Neural-network predictions for materials that may not exist

Compound	Symmetry	Method	Estimated bandgap [eV]
O6H20CuZr10	P-1	ML-HSE06	0.00
NiSnS2O8	C2/m	ML-GW (G0W0@r2SCAN)	5.52
TcLaNa2N4	Pmn2_1	ML-HSE06	2.96
ZrTl2O3	P2_1/m	ML-HSE06	2.19
Pt2KCsF10	C2/c	ML-HSE06	4.13
SrCa4Te5	R-3m	ML-HSE06	2.24
Mn4ZnMgS8	F-43m	ML-HSE06	0.00
Ni7Ba2AsSe8	P-1	ML-HSE06	0.15